Machine-learning estimates, not calculations

monoclinic HfO2, nearest-neighbor pair of an extra, interstitial potassium atom and substitutional lutetium on the hafnium sublattice
functional: ML-HSE06
remark: shallow levels aren't counted
charge transition level (0/-2) below the conduction band minimum: 0.01 eV

α-Al2O3, W_Al-C_i pair
functional: surrogate HSE06
remark: shallow levels aren't counted
CBM-referenced depth of ε(+1/0): 3.8 eV

β-Ga2O3, nearest-neighbour configuration of the Ga vacancy and one Li atom in an interstitial position
functional: ML-HSE06
remark: shallow levels aren't counted
transition level below conduction band (-1/-2): 2.47 eV